# A fitted model's guesses (not simulated directly)

crystal	symmetry	method	remark	minimum lattice thermal conductivity κ_min [W/m-K]
La2CuPtO6 (lanthanum copper platinum oxide)	P1	ML-r²SCAN	-	1.0
Ba6Zn18Ga3Ir2Au	R-3m	ML-r²SCAN	probably metallic, and in good metals electrons carry most of the heat	0.48
La5Ir2Zn intermetallic	I4/mcm	ML-r²SCAN	probably metallic, and in good metals electrons carry most of the heat	0.32
Mg3PdGa2	P-3m1	ML-r²SCAN	probably metallic, and in good metals electrons carry most of the heat	0.74